ML-r2SCAN with HSE06's shift predicts that glassy GeTeSe (atomic ratio Ge:Te:Se = 66:11:23) (remark: a learned potential made the glass; this method failed a lab check) has an estimated optical band gap Eg from the Tauc plot of 0.43 eV.
ML-r2SCAN+U and HSE06 predicts that CrSrO₄ (C2/m) has an electronic contribution to the dielectric constant of 3.06.
ML-DFT (r2SCAN) predicts that KLi₂MnO₃ (Pnma) has an optical dielectric constant calculated with r2SCAN of 3.53.
ML-DFT (r2SCAN) gives YRuPO (P4/nmm) (remark: without LO-TO splitting) a highest phonon wavenumber at q = 0 (without LO–TO splitting) of 545 cm⁻¹.
ML-hybrid DFT (HSE06) gives CsAgHfSe₂S (Pnma) an estimated band gap Eg of 1.55 eV.
ML-DD-RSH-CAM gives a Ta_Ho center in fergusonite holmium tantalate (C2/c) (remark: further charges may be stable; 4f levels left out) a (0/−1) acceptor level above the valence band of 6.06 eV.
ML-DFT (r2SCAN) predicts that PtZr₄N₃(101̄2) surface (P6₃/mmc) has a workfunction of 3.12 eV.
ML-r2SCAN with HSE06 band edges gives an Oᵢ center in AlAmTeO₆ (P3̄1c) (defect formation energy minimized over growth conditions) (remark: further charges may be stable) a defect formation energy at mid-gap of 3.01 eV.
ML-DFT (r2SCAN) predicts that glassy Zn₂₇.₈In₉.₃Sn₇.₁O₅₅.₈ (remark: a learned potential made the glass) has a static relative permittivity of 14.4.
ML-r2SCAN+rVV10 with HSE06 band edges gives tetragonal TiAl₃(101) deposited on post-perovskite CaPtO₃(010), lattice match 2 (remark: this method failed a lab check) an n-type Schottky barrier of 0.71 eV.
ML-hybrid DFT (HSE06) gives Se vacancy in P2SeS2 (P21/c) (remark: further charges may be stable) a (0/−1) acceptor level above the valence band of 1.70 eV.
ML-DFT (r2SCAN) gives CaAuO₂ (C2/m) a formation enthalpy of -1.70 eV per atom.
ML-r2SCAN+rVV10 gives the VTe₂/1L MoSe₂ junction an unrelaxed interfacial cleavage energy of 0.30 J/m².
ML-PBE0 gives Na₄Ga₃Ti₃O₁₂Cl (P4̄3n) an electronic contribution to the dielectric constant of 2.42.
ML-r2SCAN with HSE06 band edges gives a Liᵢ center in Mg₂SeS (P3m1) (defect formation energy minimized over growth conditions) (remark: further charges may be stable) a defect formation energy at mid-gap of -0.45 eV.
ML-r2SCAN+rVV10 gives Ba2Sb2As (Immm) a G of 20.4 GPa.
ML-DFT (r2SCAN) gives Mo₃Ge on a Ge(110) substrate an areal energy density of the interface of 1.39 J/m².
ML-DFT (PBEsol) predicts that Zr₆Ge₂O(001) surface (P4/mnc) has a γ_surf of 1.85 J/m².
ML-r2SCAN on a learned potential's paths predicts that migration of the Sc interstitial in Sc₃ZrIn (Cmcm) (path: the easiest) has a migration barrier Em of 0.31 eV.
ML-DFT (r2SCAN) predicts that LiCdAs(100) surface (F4̄3m) has an ionization energy of 3.86 eV.
ML-r2SCAN+rVV10 with HSE06 band edges gives the Rh(111)/1L SnS junction (remark: this method failed a lab check) an n-type Schottky barrier of 0.78 eV.
ML-DFT (r2SCAN) predicts that Ir on AlAs(110) has an areal energy density of the interface of 0.79 J/m².
ML-HSE06 + SOC gives GaP/AlSb on InP(001) (remark: this method failed a lab check) a valence band offset Ev(GaP) − Ev(AlSb) of -0.46 eV.
ML-DFT (r2SCAN) predicts that C₁₀H₁₁N₃O₄ (P1̄) (remark: without LO-TO splitting) has a highest phonon wavenumber at q = 0 (without LO–TO splitting) of 3319 cm⁻¹.
ML-DFT (r2SCAN) predicts that YGe on F-terminated diamond(111) has an areal energy density of the interface of -5.63 J/m².
ML-r2SCAN with HSE06 band edges gives a Br_O center in Mg₂AlGaN₂O₂ (C2/c) (remark: further charges may be stable) a (0/−1) acceptor level above the valence band of 3.92 eV.
ML-DFT (r2SCAN) gives RbCr5Ga4GeS15 (P21/c) a formation enthalpy of -0.96 eV per atom.
ML-r2SCAN+rVV10 predicts that a neutral V_K center in K₄SbAs₃ (P4̄3m) (K-rich conditions) has a ΔEf of 1.84 eV.
ML-DFT (r2SCAN) gives Ti₄GaSbN₂(0001) surface (P6̄m2) a workfunction of 4.99 eV.
ML-DFT (r2SCAN) gives Sr3La24FeCo6Ni3 (C2/m) an estimated band gap Eg of 0.00 eV.
ML-r2SCAN+rVV10 predicts that CdCa3S4 (I-42m) has a formation enthalpy of -1.83 eV per atom.
ML-r2SCAN with HSE06 band edges gives P on S's site in NaErS2 (R-3m) (in the growth that favours it most) (remark: further charges may be stable) a defect formation energy at mid-gap of 1.19 eV.